ML estimates for possibly hypothetical materials (not simulated directly).

When the hexagonal CdSe(11-20)/orthorhombic Ca2Ge(100) interface is calculated with ML-r2SCAN+rVV10 (remark: this method failed a lab check), the work of separation is 1.31 J/m^2. When the monoclinic Te2O5(001)/orthorhombic Sb2Se3(100) interface is calculated with ML-r2SCAN+rVV10 (remark: this method failed a lab check), the work of separation is 0.33 J/m^2.